According to ML-r2SCAN+rVV10, amorphous Zn0.75Sn0.18W0.07Ox (remark: a learned potential made the glass) has a ΔE_form of -1.69 eV per atom.
At the ML-r²SCAN level, Zr–Ti–Co glass (65 at.% Zr, 20 at.% Ti and 15 at.% Co) (remark: a learned potential made the glass) shows a ΔE_form of 0.04 eV per atom.
At the ML-r2SCAN+rVV10 level, amorphous TaScOx (Ta:Sc = 83:17) (remark: a learned potential made the glass) shows a ΔE_form of -3.14 eV per atom.
According to ML-r2SCAN+rVV10, amorphous Si8Te36Se56 (remark: a learned potential made the glass) has a ΔE_form of -0.03 eV per atom.
At the ML-r2SCAN+rVV10 level, amorphous SiAlBOx (Si:Al:B = 80:10:10) (remark: a learned potential made the glass) shows a ΔE_form of -2.94 eV per atom.
According to ML-r2SCAN+rVV10, amorphous Zn0.56Ga0.31Sn0.13Ox (remark: a learned potential made the glass) has a ΔE_form of -1.74 eV per atom.
According to ML-r2SCAN+rVV10, amorphous Sn0.69Al0.2In0.11Ox (remark: a learned potential made the glass) has a ΔE_form of -2.00 eV per atom.
At the ML-r2SCAN+rVV10 level, amorphous N48Si34Al18 oxide (remark: a learned potential made the glass) shows a ΔE_form of -2.18 eV per atom.
At the ML-r2SCAN+rVV10 level, amorphous Sn0.58Si0.24Zn0.18Ox (remark: a learned potential made the glass) shows a ΔE_form of -2.00 eV per atom.
According to ML-r2SCAN+rVV10, amorphous Sb39As18Si11Se32 (remark: a learned potential made the glass) has a ΔE_form of -0.07 eV per atom.
According to ML-r²SCAN, Co–Fe–La–P glass (37 at.% Co, 35 at.% Fe, 9 at.% La and 19 at.% P) (remark: a learned potential made the glass) has a ΔE_form of -0.23 eV per atom.
According to ML-r2SCAN+rVV10, amorphous Ga0.62Ti0.18Te0.13Al0.07Ox (remark: a learned potential made the glass) has a ΔE_form of -2.24 eV per atom.
According to ML-r2SCAN+rVV10, amorphous Nb44Hf33Ir23 oxide (remark: a learned potential made the glass) has a ΔE_form of -2.87 eV per atom.
At the ML-r2SCAN+rVV10 level, amorphous Zr0.46Hf0.33Mg0.21Ox (remark: a learned potential made the glass) shows a ΔE_form of -3.57 eV per atom.
At the ML-r2SCAN+rVV10 level, amorphous Sb–P–Te–S (46 at.% Sb, 19 at.% P, 24 at.% Te and 11 at.% S) (remark: a learned potential made the glass) shows a ΔE_form of 0.05 eV per atom.
At the ML-r2SCAN+rVV10 level, amorphous Bi0.68Zn0.32Ox (remark: a learned potential made the glass) shows a ΔE_form of -1.32 eV per atom.